Task: estimate the ML-r2SCAN with HSE06 band edges result for Ba on Cs's site in Cs8Mg5Ga6Bi4As8 (space group Immm) (remark: further charges may be stable).
Answer: charge-state transition level (0/+1) referenced to the VBM 0.85 eV

Task: estimate the ML-r²SCAN result for C10H20N4O3 (space group #2).
Answer: hole eff. mass 10.3 m_e

Q: What does ML-r2SCAN+U give for NaMn2Ag3O6 (space group #2) (remark: without LO-TO splitting)?
A: The highest-frequency Γ mode without LO–TO splitting is 653 cm⁻¹.

Task: estimate the ML-r²SCAN result for a neutral nitrogen vacancy in MnNiN (space group #131) (N-rich regime).
Answer: formation energy E_f 1.00 eV

Q: What does ML-r2SCAN+rVV10 with HSE06 band edges give for Ia-3 Lu2O3(100) on P42/mnm MgF2(101)?
A: The valence band step from the substrate to the film is 3.47 eV.

Task: estimate the ML-r²SCAN result for the TaRh3/Ge(111) metal-semiconductor junction.
Answer: energy per unit interface area 0.47 J/m2

Q: What does ML-r2SCAN+rVV10 give for monolayer HfSe2 on Co(10-10)?
A: The unrelaxed W_sep is 1.08 J/m2.

Q: What does ML-r²SCAN give for the YSe/SiGe(110) metal-semiconductor junction?
A: The energy per unit interface area is 0.40 J/m2.

Task: estimate the ML-r²SCAN result for SiYIr2Ga2 (space group #164).
Answer: modulus of rigidity (G) 57 GPa

Task: estimate the ML-HSE result for Ba6AuIn7O16 (space group #122).
Answer: electron band mass 0.76 m_e

Task: estimate the ML-r²SCAN result for Mg7Ag3 (space group #186).
Answer: electron-phonon resistivity at 300 K 10.6 μΩ-cm

Q: What does ML-HSE give for CaYAgS3 (space group Cmcm)?
A: The predicted bandgap is 2.63 eV.

Q: What does ML-r2SCAN+rVV10 with HSE06 band edges give for a Zn(10-10) (P63/mmc) contact on GaSb(110) (F-43m) (remark: this method failed a lab check)?
A: The φBn is 0.52 eV.

Task: estimate the ML-r2SCAN+rVV10 with HSE06 band edges result for P-4m2 HgCdTe2(001) [zincblende (100)] on Fm-3m LaP(100).
Answer: valence band step from the substrate to the film -0.25 eV

Q: What does ML-HSE06, on the structure from r2SCAN give for CaMgTi2O6 (space group P42/nmc)?
A: The high-frequency dielectric constant (HSE06) is 5.09.

Task: estimate the ML model of a dielectric-dependent hybrid + spin-orbit coupling result for the junction between Sr0.5Pb0.5Zr0.25Hf0.75O3 and Ba0.5Sr0.5TiO3 on BiAl0.25Sc0.75O3(001) (remark: this method failed a lab check).
Answer: conduction band step from the first layer to the second layer -1.32 eV